Estimated by a model fitted to DFT

According to ML-HSE06, Nb_Si-Cr_i in alpha-quartz SiO2 (remark: shallow levels aren't counted) has an E(+2/+3) - E_VBM of 1.57 eV.
At the ML-HSE06 level, P_Hf-V_O in m-HfO2 (remark: shallow levels aren't counted) shows an E(-4/-3) - E_VBM of 5.35 eV.
According to surrogate HSE06, interstitial Be next to interstitial H in 4H-SiC (P63mc) (remark: shallow levels aren't counted) has an E(+1/+3) - E_VBM of 0.3 eV.
At the ML-HSE06 level, Ti on Ga's site next to interstitial Fe in beta-Ga2O3 (C2/m) (remark: shallow levels aren't counted) shows an E(+1/+2) - E_VBM of 2.92 eV.